{"compound": "C13H17N3O", "space_group": "P21", "method": "ML-r2SCAN+rVV10", "hole mass [m_e]": 9.5}
{"compound": "amorphous Se52La42Al6 oxide", "method": "ML-r2SCAN+rVV10", "remark": "a learned potential made the glass", "formation energy [eV/atom]": -2.32}